Estimated by a model fitted to DFT

- TiIr₃(111)/LaCu₂(0001) interface: ML-r2SCAN+rVV10 work of interfacial separation 3.65 J/m²
- PtTe₂(0001)/TaSe₃(001) interface: ML-r2SCAN+rVV10 work of interfacial separation 0.37 J/m²
- F-43m ZrCoBi(100) on F-43m LuNiSb(100): ML-r2SCAN+rVV10 work of interfacial separation 2.61 J/m²
- Nb(100)/TiSe(101̄0) interface: ML-r2SCAN+rVV10 work of interfacial separation 2.61 J/m²
- Hf₂S(101̄2)/Cu(111) interface: ML-r2SCAN+rVV10 work of interfacial separation 3.28 J/m²
- Ba₂Nb₅O₉(001)/SrCl₂(110) interface: ML-r2SCAN+rVV10 (remark: this method failed a lab check: work of separation) work of interfacial separation 0.7 J/m²
- P6/mmm YGa2(10-11) on I4/mmm NbGa3(001): ML-r2SCAN+rVV10 work of interfacial separation 2.51 J/m²
- Pd₅B₂(100)/In(101) interface: ML-r2SCAN+rVV10 work of interfacial separation 2.57 J/m²
- TiO2-ended SrTiO₃(001) (cubic perovskite structure) covered by CuAu(101): ML-r2SCAN+rVV10 (remark: this method failed a lab check: a work of adhesion's change between two substrates) work of separation (WoS) 1.09 J/m²
- TaO₂(100)/NbIr(101) interface: ML-r2SCAN+rVV10 work of interfacial separation 3.44 J/m²
- GaSb(110)/YF₃(010) interface: ML-r2SCAN+rVV10 work of interfacial separation 0.32 J/m²
- SrVO₃(110) (cubic perovskite structure) covered by Nb(110): ML-r2SCAN+rVV10 (remark: this method has passed no lab check, and failed one on pairs that react) work of separation (WoS) 2.57 J/m²
- Fm-3m Au(110) on P63/mmc CaIn2P2(10-10): ML-r2SCAN+rVV10 (remark: this method failed a lab check: work of separation) work of interfacial separation 1.26 J/m²
- Pa-3 PtP2(110) on Fm-3m AgCl(110): ML-r2SCAN+rVV10 work of interfacial separation 1.28 J/m²
- BAs(110)/ZrSe₂(0001) interface: ML-r2SCAN+rVV10 work of interfacial separation 0.31 J/m²
- SnSb₂Te₄(0001)/YNbO₄(010) interface: ML-r2SCAN+rVV10 work of interfacial separation 0.27 J/m²
- HfSi₂(010)/Po(100) interface: ML-r2SCAN+rVV10 work of interfacial separation 1.82 J/m²
- TbTe(100)/Co₂B(110) interface: ML-r2SCAN+rVV10 work of interfacial separation 2.48 J/m²
- P63/mcm Sc5Si3(0001) on P-3m1 ZrTe2(0001): ML-r2SCAN+rVV10 work of interfacial separation 1.64 J/m²
- LaOF(100)/Na₃AgO₂(110) interface: ML-r2SCAN+rVV10 work of interfacial separation 1.29 J/m²
- I41/amd Sn(100) on Pm-3m Pd3Sn(111): ML-r2SCAN+rVV10 work of interfacial separation 2.02 J/m²
- LaRh₂(110)/SrSn(111) interface: ML-r2SCAN+rVV10 work of interfacial separation 2.12 J/m²
- HfIr₃(100)/TbMg(100) interface: ML-r2SCAN+rVV10 work of interfacial separation 4.93 J/m²
- PdSi(011)/MgAl₂C₂(0001) interface: ML-r2SCAN+rVV10 (remark: this method failed a lab check: work of separation) work of interfacial separation 2.1 J/m²